Estimated by a model fitted to DFT

With ML-predicted HSE06, we obtain for the 1NN complex of interstitial Li with an extra Cr atom between lattice sites in diamond-cubic Ge [Fd-3m] (remark: shallow levels aren't counted) a CBM-referenced depth of ε(+2/+1) of 0.42 eV.